Machine-learning estimates, not calculations

Task: estimate the surrogate r2SCAN+rVV10 result for a Fm-3m NiSi2(111)/Fd-3m Bi2Ir2O7(111) junction.
Answer: work of separation 3.48 J/m²

Task: estimate the surrogate r2SCAN+rVV10 result for an I4/m Nb5Te4(100)/Fm-3m Pd(100) junction.
Answer: work of separation 1.91 J/m²

Task: estimate the surrogate r2SCAN+rVV10 result for an I4/mcm Ba3TiS5(001)/F-43m VFeSb(100) junction.
Answer: work of separation 1.26 J/m²

Q: What does surrogate r2SCAN+rVV10 give for a Pnma Ru2Si(010)/Ia-3 Ho2O3(110) junction (remark: this method failed a lab check: work of separation)?
A: The work of separation is 1.62 J/m².